Machine-learning estimates, not calculations

| crystal | method | remark | work of separation [J/m²] |
|---|---|---|---|
| Ag3AsS4(110) on top of ZnSiN2(100) | estimated r2SCAN+rVV10 | - | 1.11 |
| Co2MnGa(110) on top of Nb2Se(001) | estimated r2SCAN+rVV10 | - | 2.14 |
| W5Si3(110) on top of ZnAl2S4(100) | estimated r2SCAN+rVV10 | this method failed a lab check: work of separation | 2.24 |
| W2C(010) on top of Nb4O5(100) | estimated r2SCAN+rVV10 | - | 4.39 |